ML-r²SCAN+rVV10 gives the (11-20) facet of AgGeAsSe [R3m, no. 160] a work function of 5.14 eV.
ML-DFT (r2SCAN) predicts that the (10-12) facet of Au14Rh7Hg14Cd21Zn17Pu2 [P-3m1, no. 164] has a work function of 4.16 eV.
ML-DFT-PBEsol gives the (113) facet of Zr3La6Te6C2 [P4mm, no. 99] a work function of 3.09 eV.
ML-DFT (r2SCAN) predicts that the (0001) surface of Mg5Rh2 [R-3m] has a work function of 3.32 eV.
ML-DFT-PBEsol gives the (111) facet of AlCu4Pd5 [Cmmm, no. 65] a work function of 4.78 eV.
ML-DFT (r2SCAN) predicts that the (10-11) surface of ErZnTl [P63/mmc] has a work function of 3.63 eV.
ML-DFT (r2SCAN) gives the (201) facet of Ga2MoNb2 [P4/mbm, no. 127] a work function of 4.53 eV.
ML-DFT (r2SCAN) predicts that the (132) facet of Al5Ir6Zr [Cmmm, no. 65] has a work function of 4.83 eV.